Approximate values from a learned model for real and hypothetical materials

trigonal La₂O₂S (0001)/rhombohedral SrZrN₂ (101̄4) heterostructure by ML-r²SCAN+rVV10 with HSE06 band edges => valence offset (film less substrate) -1.65 eV
tetragonal CuGaS₂ (110)/hexagonal MoSe₂ (0001) heterostructure by ML-r²SCAN+rVV10 with HSE06 band edges => valence offset (film less substrate) -0.57 eV
SiC (110) (F4̄3m)/triclinic HfZrO₄ (001) [baddeleyite (001)] heterostructure by ML-r²SCAN+rVV10 with HSE06 band edges => valence offset (film less substrate) 2.16 eV
orthorhombic SrHfO₃ (010)/cubic AlAs (110) heterostructure by ML-r²SCAN+rVV10 with HSE06 band edges => valence offset (film less substrate) -2.96 eV
cubic SrS (100)/tetragonal MgH₂ (100) heterostructure by ML-r²SCAN+rVV10 with HSE06 band edges => valence offset (film less substrate) 1.04 eV
cubic BaZrO₃ (110)/LiAlO₂ (101̄4) (R3̄m) heterostructure by ML-r²SCAN+rVV10 with HSE06 band edges => valence offset (film less substrate) -0.09 eV
tetragonal Si₃Ge (112) [diamond structure (110)]/rhombohedral Al₂O₃ (011̄2) heterostructure by ML-r²SCAN+rVV10 with HSE06 band edges => valence offset (film less substrate) 4.75 eV
cubic ZnAl₂O₄ (111)/orthorhombic LiC (101) heterostructure by ML-r²SCAN+rVV10 with HSE06 band edges => valence offset (film less substrate) 0.29 eV
trigonal Ge₂As₂Te₅ (0001)/anti-Ruddlesden–Popper Ca₄Bi₂O (001) heterostructure by ML-r²SCAN+rVV10 with HSE06 band edges => valence offset (film less substrate) -0.65 eV
Pa-3 RuTe2(100) on P-1 In4Sn3O12(01-1) by ML-r²SCAN+rVV10 with HSE06 band edges => valence offset (film less substrate) 2.01 eV
trigonal CaCd₂As₂ (101̄1)/orthorhombic Sr₃P₄ (110) heterostructure by ML-r²SCAN+rVV10 with HSE06 band edges => valence offset (film less substrate) 0.48 eV
I-42d CuInSe2(101) on P3121 AlAsO4(0001) by ML-r²SCAN+rVV10 with HSE06 band edges => valence offset (film less substrate) 3.83 eV
cubic KBr (100)/rhombohedral KDyS₂ (101̄4) heterostructure by ML-r²SCAN+rVV10 with HSE06 band edges (remark: 4f levels left out) => valence offset (film less substrate) -1.58 eV
cubic KZnF₃ (110)/tetragonal InGaAs₂ (100) [zincblende (110)] heterostructure, fit 3 by ML-r²SCAN+rVV10 with HSE06 band edges => valence offset (film less substrate) -4.30 eV
hexagonal AlN (101̄0)/cubic HfO₂ (110) heterostructure by ML-r²SCAN+rVV10 with HSE06 band edges => valence offset (film less substrate) 1.25 eV
defect chalcopyrite ZnIn₂Se₄ (001)/hexagonal MoSe₂ (0001) heterostructure by ML-r²SCAN+rVV10 with HSE06 band edges => valence offset (film less substrate) 0.01 eV
wurtz-stannite Cu₂CdSiSe₄ (110)/tetragonal PtS (110) heterostructure by ML-r²SCAN+rVV10 with HSE06 band edges => valence offset (film less substrate) -0.01 eV
cubic BeSe (110)/cubic La₂O₃ (110) heterostructure by ML-r²SCAN+rVV10 with HSE06 band edges => valence offset (film less substrate) 1.69 eV
hexagonal MoSe₂ (0001)/rock-salt TbN (100) heterostructure by ML-r²SCAN+rVV10 with HSE06 band edges (remark: 4f levels left out) => valence offset (film less substrate) -0.73 eV
orthorhombic La₂TiO₅ (001)/orthorhombic RuSb₂ (110) heterostructure by ML-r²SCAN+rVV10 with HSE06 band edges => valence offset (film less substrate) -2.56 eV
cubic SnTe (110)/GaSe (0001) (P6₃/mmc) heterostructure by ML-r²SCAN+rVV10 with HSE06 band edges => valence offset (film less substrate) 1.19 eV
P4/nmm Bi2OS2(001) on Pmn21 Ag3PS4(100) by ML-r²SCAN+rVV10 with HSE06 band edges => valence offset (film less substrate) 0.19 eV
I-42m Cu2WS4(001) on I23 Bi12SiO20(110) by ML-r²SCAN+rVV10 with HSE06 band edges => valence offset (film less substrate) -0.26 eV
tetragonal CuInS₂ (101)/orthorhombic Sr₂Ge (100) heterostructure by ML-r²SCAN+rVV10 with HSE06 band edges => valence offset (film less substrate) -0.93 eV
rhombohedral RbTbSe₂ (101̄4)/rhombohedral Al₂O₃ (0001) heterostructure by ML-r²SCAN+rVV10 with HSE06 band edges (remark: 4f levels left out) => valence offset (film less substrate) 2.57 eV
monoclinic HfS₃ (001)/tetragonal Pb₂ZrTiO₆ (110) [perovskite (100)] heterostructure by ML-r²SCAN+rVV10 with HSE06 band edges => valence offset (film less substrate) -1.14 eV
tetragonal BiOCl (001)/α-ThSiO₄ (100) heterostructure by ML-r²SCAN+rVV10 with HSE06 band edges => valence offset (film less substrate) -0.06 eV
F-43m InAs(110) on P21 Te2O5(10-1), fit 2 by ML-r²SCAN+rVV10 with HSE06 band edges => valence offset (film less substrate) 2.33 eV
rhombohedral Th₃N₄ (0001)/rhombohedral KLaO₂ (0001) heterostructure by ML-r²SCAN+rVV10 with HSE06 band edges => valence offset (film less substrate) -1.33 eV
wurtzite-derived Zn₂PN₃ (100)/perovskite PrScO₃ (100) heterostructure by ML-r²SCAN+rVV10 with HSE06 band edges (remark: 4f levels left out) => valence offset (film less substrate) 1.43 eV
perovskite CaSnO₃ (010)/rhombohedral YOF (0001) heterostructure by ML-r²SCAN+rVV10 with HSE06 band edges => valence offset (film less substrate) 0.15 eV
I4mm BaSrTi2O6(100) [perovskite (110)] on P4/nmm BiOCl(001) by ML-r²SCAN+rVV10 with HSE06 band edges => valence offset (film less substrate) 1.16 eV